Predictions of a model fitted to DFT for materials that may not exist (not simulated directly)

Compound; Symmetry; System; Method; Remark; Result
cubic Ti16NiPt16Ge16; I-43m; -; ML-HSE; -; predicted E_gap 1.1 eV
2L-NiO2N2S2; -; -; ML-r2SCAN+rVV10; this method failed a lab check; work of separation W_sep 0.25 J m-2
orthorhombic ScRu6Ga5; Immm; -; ML-r²SCAN; -; elastic shear modulus 96 GPa
monoclinic La2BiO5 (100); C2; from the bulk band edges; ML-HSE; -; ionization potential 5.0 eV
amorphous SiO2/HfO2 with an oxide layer of 50% Cs and 50% Na; -; -; ML-r²SCAN; "a learned potential made the glass; this method failed a lab check; the HfO2 is largely crystalline"; Vt shift -2.05 V
amorphous 58GeO2-42SnO2 (mol%); -; -; ML-r2SCAN+rVV10; a learned potential made the glass; Young's modulus (Y) 77 GPa
monoclinic Cs3Bi2TaV2O12 (011); C2/c; -; ML-r²SCAN; -; ionization potential 5.1 eV
BaHgMnF7; P21/c; -; ML-HSE; -; predicted E_gap 3.5 eV